{"formula": "Ca4GeN4", "sg": "P21/c", "case": "(10-1) surface, from the bulk band edges", "xc": "ML-r²SCAN", "IP [eV]": 3.4}
{"formula": "(001) F6KMn surface", "sg": "P-1", "case": "from the bulk band edges", "xc": "ML-HSE", "IP [eV]": 10.0}
{"formula": "(010) Al3LaN4 surface", "sg": "Cm", "case": "from the bulk band edges", "xc": "ML-r²SCAN", "IP [eV]": 3.5}
{"formula": "(001) AgHfInS4 surface", "sg": "P2/m", "case": "from the bulk band edges", "xc": "ML-HSE", "IP [eV]": 5.5}
{"formula": "(130) Ba3Se4 surface", "sg": "Fdd2", "case": "from the bulk band edges", "xc": "ML-HSE", "IP [eV]": 4.6}
{"formula": "ZnTe (zinc telluride)", "sg": "P6_3mc", "case": "(21-30) surface, from the bulk band edges", "xc": "ML-HSE", "IP [eV]": 5.6}
{"formula": "Na2CrO4 (sodium chromate)", "sg": "Cmcm", "case": "(130) surface, from the bulk band edges", "xc": "ML-HSE", "IP [eV]": 7.8}
{"formula": "(100) I2OTa surface", "sg": "C2", "case": "from the bulk band edges", "xc": "ML-r2SCAN+rVV10", "IP [eV]": 5.4}